Estimates, from a fitted model

Columns: ML-estimated hardness [GPa]; ML-estimated Young's modulus [gigapascals]; ML-estimated Debye temperature Θ_D [K]; ML-estimated highest Raman-active frequency [cm⁻¹]; ML-estimated heat of formation [eV atom⁻¹]
C3 Ru1 W1 Zr1 | 17.6 402 550 768 -0.36
Ge7 Pd3 | 5.5 103 270 234 -0.30
Ag3 Ti1 | 1.55 107 260 224 -0.01
NiBi2O4 | 3.38 79 250 643 -1.3
Na5B3 (I4/mcm) | 1.68 23.9 300 658 0.08
Ce₀.₀₈Gd₀.₉₂B₄ | 19.2 303 670 1143 -0.60
Co5 Mn1 (F4̄3m, no. 216) | 2.08 211 450 290 -0.05
TaSb2O5 | 3.69 87 300 875 -2.1